# A fitted model's guesses for real and hypothetical materials

We ran ML-r2SCAN+rVV10 on bilayer NbNi<sub>2</sub>TeS (remark: this method failed a lab check) and found that its work of separation is 0.383 J/m².
We ran ML-DFT (r2SCAN) on Hf<sub>3</sub>Mn<sub>3</sub>CoSi (space group P2/m, no. 10) and found that its bulk modulus is 118 GPa.
We ran ML-r2SCAN+rVV10 on the TiN(001)/HfGeO<sub>4</sub>(001) interface (remark: this method failed a lab check) and found that its work of separation is 1.15 J/m².
We ran ML-DFT (r2SCAN) on BaSrCaH4Cl2 (space group P4/nmm) and found that its shear modulus is 25.1 GPa.
We ran ML-hybrid DFT (HSE06) on Sr<sub>28</sub>Sb<sub>2</sub>P<sub>15</sub>H<sub>5</sub> (space group Pm, no. 6) and found that its estimated band gap is 1.71 eV.
When the β-Al<sub>0.75</sub>Ga<sub>1.25</sub>O<sub>3</sub>/β-In<sub>0.25</sub>Ga<sub>1.75</sub>O<sub>3</sub> interface on a (−201) β-Ga<sub>2</sub>O<sub>3</sub> substrate is calculated with an ML model of a dielectric-dependent hybrid+SOC (remark: this method failed a lab check), the hole barrier from the first layer into the second is -0.24 eV.
We ran ML-hybrid DFT (HSE06) on K2BaV4O12 (space group P4/nbm) and found that its electronic permittivity is 2.95.
When GdFeO3 (space group P31m) is calculated with ML-r2SCAN, with HSE06's ε∞, the static permittivity is 21.0.
We ran ML-r2SCAN+rVV10 on C<sub>10</sub>H<sub>24</sub>N<sub>2</sub>O<sub>4</sub> (space group C2/m, no. 12) and found that its shear modulus is 7.0 GPa.
When Na2KTi3As3 (space group P63/mcm) is calculated with ML-DFT (r2SCAN), the energy of formation is -0.64 eV per atom.
We ran ML-hybrid DFT (HSE06) on interstitial Cd in Be2CdSe2S (space group C2/c) (remark: further charges may be stable) and found that its transition level above valence band (0/-1) is 2.96 eV.
We ran ML-r2SCAN with hybrid band edges on a-Si<sub>0.8</sub>Al<sub>0.2</sub>O<sub>1.38</sub>N<sub>0.35</sub> on a Ga<sub>2</sub>AsSb substrate (remark: a learned potential made the glass; this method failed a lab check) and found that its electron barrier is 3.74 eV.
We ran ML-HSE06+SOC on GaAs/In0.6875Ga0.3125P on Sn(001) (remark: this method failed a lab check) and found that its hole barrier from the first layer into the second is 0.43 eV.
When In migration by the interstitial mechanism in In3Al (space group P63/mmc) (path: the easiest) is calculated with ML-r2SCAN on a learned potential's paths, the migration barrier is 0.07 eV.
When V<sub>3</sub>SnSb<sub>2</sub>(041) surface (space group Cmcm, no. 63) is calculated with ML-DFT (r2SCAN), the surface energy is 1.07 J/m².
When Ca<sub>11</sub>In<sub>4</sub>Fe<sub>2</sub>Rh<sub>5</sub> (space group Cmce, no. 64) is calculated with ML-DFT (r2SCAN), the energy of formation is -0.37 eV per atom.
When the Ta<sub>2</sub>B(101) (I4/mcm)/Si(110) (Fd-3m) interface, lattice match 2 is calculated with ML-r2SCAN+rVV10 with HSE06 band edges (remark: this method failed a lab check), the electron barrier is 0.53 eV.
When Nb<sub>3</sub>Ga<sub>2</sub>N (space group P4<sub>1</sub>32, no. 213) is calculated with ML-r2SCAN, quasi-harmonic to first order, the mean linear thermal expansion at 300 K by r2SCAN is 7.6 10⁻⁶/K.
When the Al_Fe + Fe_Al antisite pair in Ti<sub>8</sub>Nb<sub>10</sub>Al<sub>3</sub>Fe (space group I4/mmm, no. 139) (charge: 0) is calculated with ML-DFT (r2SCAN), the energy to exchange two nearby atoms is -0.13 eV.
When the Pt(110)–monolayer BiOI interface is calculated with ML-r2SCAN+rVV10 with HSE06 band edges (remark: this method failed a lab check), the electron barrier is -0.31 eV.
We ran ML-r2SCAN with HSE06 band edges on the LaPt<sub>5</sub>/O-terminated diamond(110) interface (remark: this method failed a lab check) and found that its electron barrier is 3.55 eV.
We ran ML-DFT (r2SCAN) on Cu<sub>2</sub>Ag (space group P4/nmm, no. 129) (remark: without LO-TO splitting) and found that its top optical phonon is 226 cm⁻¹.
We ran ML-r2SCAN+rVV10 with HSE06 band edges on the PdTe<sub>2</sub>(0001) (P-3m1)/SnTe(110) (Fm-3m) interface (remark: this method failed a lab check) and found that its electron barrier is 0.39 eV.
We ran ML-DFT (r2SCAN) on KNbSi<sub>3</sub>O<sub>9</sub> (space group P-6c2, no. 188) and found that its energy of formation is -2.96 eV per atom.
We ran ML-DFT (r2SCAN) on BaCa(O<sub>2</sub>)<sub>2</sub> (space group P-1, no. 2) and found that its mean electron mass is 0.86 electron masses.
We ran ML-DFT (r2SCAN) on K2LaGa2BiO7 (space group P-3m1) and found that its mean electron mass is 0.82 electron masses.
When Y<sub>4</sub>N<sub>2</sub>Te<sub>2</sub>O (space group C2/m, no. 12) is calculated with ML-DFT (r2SCAN), the energy of formation is -2.22 eV per atom.
We ran ML-r2SCANh on Cd<sub>2</sub>AlPN<sub>4</sub> (space group I-4, no. 82) and found that its estimated band gap is 2.74 eV.
We ran ML-DFT (r2SCAN) on InZr<sub>2</sub> (space group Cmcm, no. 63) and found that its shear modulus is 45.5 GPa.
We ran ML-r2SCAN+U on CaNi<sub>3</sub>(P<sub>2</sub>O<sub>7</sub>)<sub>2</sub> (space group P2<sub>1</sub>/c, no. 14) (remark: without LO-TO splitting) and found that its top optical phonon is 1232 cm⁻¹.
When SrLi<sub>3</sub>Lu<sub>3</sub>Si<sub>5</sub>Ni (space group R3, no. 146) is calculated with ML-DFT (r2SCAN), the resistivity at 300 K is 60 μΩ cm.
We ran ML-r2SCANh on LiBa<sub>3</sub>La<sub>2</sub>GaAs<sub>2</sub>O<sub>5</sub> (space group I-4m2, no. 119) and found that its estimated band gap is 1.71 eV.